# Approximate values from a learned model (not first-principles results)

crystal  space group  theory  optical permittivity ε<sub>opt</sub>
Bi<sub>2</sub>CaO<sub>6</sub>  Pnc2  ML-HSE06 hybrid DFT  4.96
CsCuS<sub>4</sub>Y<sub>2</sub>  Cmcm  ML-HSE06 hybrid DFT  5.37